Compound	Symmetry	System	Method	Remark	Result
Cs₃Ba₃InSi₄BiAs₇	P2/c, #13	neutral bismuth vacancy, Bi-rich	ML-r²SCAN+rVV10	-	E_f 1.57 eV
Rb6I3BrCl2	C2/m	-	ML-HSE	-	estimated E_gap 4.98 eV
ScTi₂NbC₄	R3̄m, #166	-	ML-HSE	-	estimated E_gap 0.00 eV
K₂Mo₃Se₁₈	P2₁, #4	-	ML-r²SCAN	without LO-TO splitting	highest optical phonon frequency at Γ 325 cm⁻¹
Sr₂BiSb₂	Immm, #71	Sb/Sr site exchange, charge: 0	ML-r²SCAN+rVV10	-	formation energy of a pair of neighbouring anti-site defects 2.76 eV
monolayer phosphorene on TiN(100)	-	-	ML-r²SCAN+rVV10 with HSE06 band edges	this method failed a lab check	φ_Bn 0.11 eV
Th₃In₂C	Cmmm, #65	-	ML-r²SCAN	-	compression modulus 77 GPa
amorphous Ga₈Ge₁₁Se₈₁ (at.%)	-	-	ML-r²SCAN+D3	a learned potential made the glass	per-atom formation energy -0.13 eV atom⁻¹
crystalline HfTaC2 on amorphous ZrO2	-	-	ML-r²SCAN	a learned potential made the glass; this method failed a lab check	effective work function 3.83 eV
Ru₇IrB₁₂	P4̄, #81	(110)-oriented surface	ML-RPBE	-	RPBE-calculated sulfur adsorption energy ΔE_S* -1.25 eV
In₂S₃ (indium sulphide)	Pbca, #61	neutral sulfur vacancy, S-rich	ML-r²SCAN	-	E_f 2.06 eV
HgReO4	P-1	-	ML-HSE	-	estimated E_gap 3.51 eV